Estimates from a network trained on simulations for real and hypothetical materials (not first-principles results).

the tetragonal CuGaS$_{2}$(101)/orthorhombic Zn$_{2}$SnO$_{4}$(001) [spinel (100)] heterojunction was studied in ML-r²SCAN+rVV10 with HSE06 band edges, where its VBO (CuGaS$_{2}$ relative to Zn$_{2}$SnO$_{4}$) equals 1.60 eV. Within ML-r²SCAN+rVV10 with HSE06 band edges, the cubic Ca$_{3}$SnO(110)/cubic BaSnO$_{3}$(110) heterojunction is found to have a VBO (Ca$_{3}$SnO relative to BaSnO$_{3}$) of 3.61 eV.